formula & symmetry & system & theory & remark & result \\
\hline
Ga$_2$O$_3$ & R$\bar{3}$c, No. 167 & point defect $\mathrm{H_{i}}$ & ML-r2SCAN with HSE06 band edges & further charges may be stable & ε(0/+) − E$_v$ 4.57 eV \\
CuAl$_3$P$_2$Te$_2$ & P$\bar{4}$m2, No. 115 & point defect $\mathrm{Zn_{Te}}$, in the growth that favours it most & ML-r2SCAN+rVV10 with HSE06 band edges & further charges may be stable & defect formation energy E^f for a mid-gap Fermi level 2.52 eV \\